TiOsRuPtRh12 [I-4m2, No. 119] by ML-r2SCAN -> maximum sphere-projected spin moment 0.5 μB